* palladium (001) on aluminum nitride (10−10): ML-r2SCAN+rVV10 with HSE06 band edges electron Schottky barrier 3.61 eV